Rough figures, taken from calculations and perturbed at random

## zinc-blende InP, complex of Si substituting for In and the Si-on-In substitution at nearest-neighbour separation
approximate HSE06 results
binding energy (Fermi level at the conduction band's bottom): -0.66 eV

## rhombohedral LaAlO3, nearest-neighbour pair of a vacant O site and a single Ca atom replacing La
approximate HSE06 results
ε(+1/0) − E_V: 4.61 eV